Learned estimates of DFT results for known or invented materials (not first-principles results).

We ran ML-HSE06 with spin–orbit coupling on the junction between InP0.1875As0.8125 and MgTe0.75Se0.25, coherently strained to (001)-oriented ZnTe (remark: this method failed a lab check) and found that its Ec(MgSe0.25Te0.75) - Ec(InAs0.8125P0.1875) is 1.59 eV.

When Na2O4Se (space group Pnma) is calculated with ML-r2SCAN, the electron band mass is 0.58 m0.

When F at the Te position (F_Te) in SnTe (space group Pnma) is calculated with ML-HSE06 (remark: further charges may be stable), the E(+/0) - E_VBM is 0.47 eV.

We ran ML-r2SCAN on Li3N9Y2Zr5 (space group R3m) and found that its predicted E_gap is 0.00 eV.